ML estimates for possibly hypothetical materials (not first-principles results)

| crystal | symmetry | functional | result |
|---|---|---|---|
| Ca3MgSe4 | Pm-3m | ML-HSE06 with spin-orbit coupling where it matters, averaged at 300 K, over all directions | avg. mh* at the HSE06 level 0.63 m_0 |
| KNbIn3P3O11 | Cc | ML-r2SCAN meta-GGA | hole effective mass 2.83 m_0 |
| Ca7NiSi4O16 | P-1 | ML-r2SCAN+U | hole effective mass 14.8 m_0 |
| CuInSiS4 | I-4 | ML-r2SCAN+rVV10 | hole effective mass 2.03 m_0 |
| GaBi2IO8 | C2/c | ML-r2SCAN meta-GGA | hole effective mass 2.25 m_0 |
| MnAl2I2Br6 | C2/m | ML-r2SCAN+U+rVV10 | hole effective mass 5.0 m_0 |
| barium monofluorophosphate | Pnma | ML-r2SCAN meta-GGA | hole effective mass 5.1 m_0 |
| Mg4PdO6 | R-3c | ML-r2SCAN meta-GGA | hole effective mass 2.68 m_0 |
| Rb3Sc2USe6 | C2/m | ML-r2SCAN meta-GGA | hole effective mass 18.0 m_0 |
| LiTl(SeO4)2 | C2/m | ML-r2SCAN meta-GGA | hole effective mass 2.59 m_0 |
| Ga3Ag2Bi3O12 | P1 | ML-r2SCAN meta-GGA | hole effective mass 6.5 m_0 |
| Ba3Na4Li2S6 | Aem2 | ML-r2SCAN meta-GGA | hole effective mass 1.40 m_0 |
| MnV2F12 | P-1 | ML-r2SCAN+U+rVV10 | hole effective mass 15.5 m_0 |
| CaMn2P2 | I4/mmm | ML-r2SCAN meta-GGA | hole effective mass 0.99 m_0 |
| Mn3Cr3Mo2O16 | Cm | ML-r2SCAN+U | hole effective mass 5.6 m_0 |
| C5H6NO3As | Pna21 | ML-r2SCAN+rVV10 | hole effective mass 5.7 m_0 |
| BaLaAgS3 | Cmcm | ML-r2SCAN+rVV10 | hole effective mass 1.33 m_0 |
| K2CeCl8 | C2/m | ML-r2SCAN+rVV10 | hole effective mass 5.2 m_0 |
| Al6Zn13Sn2Te18Se8 | P21 | ML-r2SCAN, averaged at 300 K, over all directions | direction-averaged hole mass 0.81 m_0 |
| Cs2LiTiCl6 | C2/m | ML-r2SCAN+U+rVV10 | hole effective mass 14.0 m_0 |
| FrCrF7 | Pnma | ML-r2SCAN meta-GGA | hole effective mass 17.1 m_0 |
| K2Na2Hg3Ge2Se9 | P1 | ML-HSE06 with spin-orbit coupling where it matters, averaged at 300 K, over all directions | avg. mh* at the HSE06 level 1.11 m_0 |
| AuTe2Xe2F12 | P-1 | ML-r2SCAN+rVV10 | hole effective mass 12.9 m_0 |
| Na2Rh2GeSe6 | C2/m | ML-r2SCAN meta-GGA | hole effective mass 1.34 m_0 |